Estimates, from a fitted model

Columns: ML-estimated forbidden gap [eV]; ML-estimated enthalpy of formation from the elements [eV/atom]; ML-estimated bulk modulus [GPa]
GeLaRbSe$_{4}$ | 2.48 -1.36 20.8
NaGa$_{0.75}$Gd$_{0.25}$O$_{2}$ (Pna2$_{1}$, No. 33) | 4.35 -2.37 78
BLi$_{4}$SbSe$_{8}$Sn$_{2}$ | 1.58 -0.72 29.8
Sr$_{2.91}$Eu$_{0.09}$Fe$_{2}$O$_{6}$ (Pa$\bar{3}$, No. 205) | 2.36 -2.56 126
CdCeHoS4 | 2.28 -1.94 66
Si$_{0.92}$Te$_{0.08}$O$_{2}$ | 6.09 -2.92 52
Fe$_{2}$HO$_{4}$Y | 2.06 -2.17 117
HfLi$_{2}$Se$_{6}$W | 1.24 -1.00 32.0
Cs2NaBiBr5.3I0.7 | 2.49 -1.46 15.0
RbFeO | 1.65 -1.22 28.7
BiBr$_{3}$O$_{9}$ | 3.83 -0.20 33.4
Ba$_{0.69}$Sr$_{0.31}$TiO$_{3}$ | 3.37 -3.45 132
Ca2S2O7 | 7.72 -2.48 57
AuSe$_{4}$Sr (P2$_{1}$/m, No. 11) | 1.24 -0.76 35.0
Ca$_{3}$Si$_{0.1}$Ge$_{0.9}$O | 0.81 -1.71 68
Cl$_{2}$In$_{3}$NaO$_{4}$ | 3.74 -1.85 69
BrCoH$_{3}$Rb$_{2}$ | 2.80 -0.68 15.8
MnOSeSr | 2.30 -2.09 57
CuHg$_{2}$S$_{4}$Y | 1.48 -0.91 59
K3Ga3Si7S20 | 3.72 -1.04 26.7
Hf$_{0.7}$Ti$_{0.3}$O$_{2}$ | 3.64 -3.63 177
Na$_{2}$O$_{6}$TeZr | 3.64 -2.32 138
Mo$_{0.07}$W$_{0.93}$Se$_{2}$ | 1.59 -0.65 49.9
Ba$_{6}$Ga$_{1.9}$Al$_{0.1}$SnSe$_{11}$ | 2.04 -1.69 35.4
Sm0.01Yb0.99CeS3 | 1.28 -2.30 80
Fe$_{25}$O$_{39}$Zr | 2.16 -1.78 204
ordered K$_{1.5}$Li$_{0.5}$RuO$_{4}$ | 1.41 -1.51 31.4
BNa$_{3}$S$_{10}$Si$_{2}$Zn$_{3}$ | 3.70 -1.06 36.3
Sn$_{0.75}$Ca$_{0.25}$S | 1.17 -0.94 45.4
NaBi(PS3)2 | 2.00 -0.53 26.3
Li3Al3WS8 | 2.59 -1.32 47.1
ClCs$_{3}$Mo$_{2}$O$_{7}$ | 4.17 -2.20 21.0